ML-r²SCAN+rVV10 predicts that amorphous Hf82Y18 oxide (remark: a learned potential made the glass) has a mass per unit volume of 8.78 g/cc. ML-r²SCAN+rVV10 predicts that non-crystalline Ta–Ca–Si–Y–O (11.7 at.% Ta, 8.9 at.% Ca, 7.8 at.% Si, 7.1 at.% Y and 64.5 at.% O) (remark: a learned potential made the glass) has a mass per unit volume of 5.32 g/cc.